Machine-learning estimates:

Ca3Mg5Ga16Pd3Pt8 [No. 123] by ML-r2SCAN meta-GGA -> position of the lowest plasmon resonance 14 eV
Ga2Si3As [No. 115] by ML-r2SCAN meta-GGA -> position of the lowest plasmon resonance 15 eV
Ti-Ni-Sn-Pd compound Ti7Ni3Sn7Pd42 [No. 166] by ML-r2SCAN meta-GGA -> position of the lowest plasmon resonance 12 eV
CaPd2SiP [No. 107] by ML-r2SCAN meta-GGA -> position of the lowest plasmon resonance 16 eV
Ac-Li-Sc compound AcLiSc2 [No. 166] by ML-r2SCAN meta-GGA -> position of the lowest plasmon resonance 11 eV
Ba-Au compound Ba2Au [No. 62] by ML-r2SCAN meta-GGA -> position of the lowest plasmon resonance 6 eV
Pd8GeAs2 [Pc] by ML-r2SCAN meta-GGA -> position of the lowest plasmon resonance 16 eV
Mg-Zn-Sn compound Mg5Zn4Sn [No. 123] by ML-r2SCAN meta-GGA -> position of the lowest plasmon resonance 12 eV
Mg3Hf2N6 (magnesium hafnium nitride) [No. 139] by ML-r2SCAN meta-GGA -> position of the lowest plasmon resonance 2 eV
ScPd3Ge [P21/m] by ML-r2SCAN meta-GGA -> position of the lowest plasmon resonance 12 eV
Ba-Pt-Al compound BaPtAl [No. 194] by ML-r2SCAN meta-GGA -> position of the lowest plasmon resonance 8 eV
MnNiAs2 [Cmcm] by ML-r2SCAN meta-GGA -> position of the lowest plasmon resonance 19 eV
Zn-Ni compound Zn5Ni [No. 189] by ML-r2SCAN meta-GGA -> position of the lowest plasmon resonance 13 eV
SrPdSb3 (strontium palladium antimonide) [No. 8] by ML-r2SCAN+rVV10 -> position of the lowest plasmon resonance 13 eV
Zr2Ni5Si (zirconium nickel silicide) [No. 55] by ML-r2SCAN meta-GGA -> position of the lowest plasmon resonance 17 eV
CaRh2AlSi (calcium rhodium aluminum silicide) [No. 129] by ML-r2SCAN meta-GGA -> position of the lowest plasmon resonance 16 eV